Surrogate-model predictions

Compound, Method, Remark, Work of separation W_sep [J/m2]
film of LuS (100) on PdS2 (001), estimated r²SCAN+rVV10, this method failed a lab check: work of separation, 1.8
film of Ta (100) on PdHg (101), estimated r²SCAN+rVV10, -, 3.3
film of CrN (100) on MgO (100), estimated r²SCAN+rVV10, -, 3.1
film of LaZn (110) on YGe (001), estimated r²SCAN+rVV10, -, 1.9
Li(110) on LaAlO3(10−14) (rhombohedral perovskite structure), estimated r²SCAN+rVV10, this method failed a lab check: a work of adhesion's change between two substrates, 1.3
film of V3Sb (100) on PrMg (100), estimated r²SCAN+rVV10, -, 2.6
film of YbPd (110) on cubic GeTe (110), estimated r²SCAN+rVV10, this method failed a lab check: work of separation, 1.8
Ti-ended Ti2SnC (0001)/Au (111) interface, estimated r²SCAN+rVV10, "this method has passed no lab check, and failed one on pairs that react", 3.9
film of PdHg (101) on AgAlS2 (101), estimated r²SCAN+rVV10, this method failed a lab check: work of separation, 1
Ta2O5 (111)/Pt (111) interface, estimated r²SCAN+rVV10, this method failed a lab check: a work of adhesion's change between two substrates, 1
film of TiSe (10-10) on CuBSe2 (101), estimated r²SCAN+rVV10, this method failed a lab check: work of separation, 0.5
Ta2C (01−11)/Ca (111) interface, estimated r²SCAN+rVV10, "this method has passed no lab check, and failed one on pairs that react", 2